Surrogate-model predictions (not calculations).

Within ML-r2SCAN with spin–orbit coupling, NZP-type RbZr2(AsO4)3 is found to have a valence-band spin-splitting constant of 0.0000 eV Å.
Rb3Y4AlTe3O6 (C2/m) was studied in ML-r2SCAN with spin–orbit coupling, where its valence-band spin-splitting constant equals 0.0000 eV Å.
PbGe2O4 (Fd-3m) was studied in ML-r2SCAN with spin–orbit coupling, where its valence-band spin-splitting constant equals 0.0000 eV Å.
cubic Rb2SiCl6 (Fm-3m) was studied in ML-r2SCAN with spin–orbit coupling, where its valence-band spin-splitting constant equals 0.0000 eV Å.
Within ML-r2SCAN with spin–orbit coupling, monoclinic Li2Ag(SCN)3 (P21/c) is found to have a valence-band spin-splitting constant of 0.0000 eV Å.
Within ML-r2SCAN with spin–orbit coupling, trigonal Sr3CaTa2O9 (P-3m1) is found to have a valence-band spin-splitting constant of 0.0000 eV Å.
C4H12F2Ga2N2O8Fr2 (P-1) was studied in ML-r2SCAN with spin–orbit coupling, where its valence-band spin-splitting constant equals 0.0000 eV Å.
triclinic Na2HfHg2O5 (P-1) was studied in ML-r2SCAN with spin–orbit coupling, where its valence-band spin-splitting constant equals 0.0000 eV Å.
Within ML-r2SCAN with spin–orbit coupling, orthorhombic KIn2F7 (Cmmm) is found to have a valence-band spin-splitting constant of 0.0000 eV Å.
triclinic Na4Ge2Se5 (P-1) was studied in ML-r2SCAN with spin–orbit coupling, where its valence-band spin-splitting constant equals 0.0000 eV Å.
monoclinic Ge8H8Br2N2O3 (Cc) was studied in ML-r2SCAN with spin–orbit coupling, where its valence-band spin-splitting constant equals 0.1291 eV Å.
Within ML-r2SCAN with spin–orbit coupling, triclinic SrGe2B2S8 (P-1) is found to have a valence-band spin-splitting constant of 0.0000 eV Å.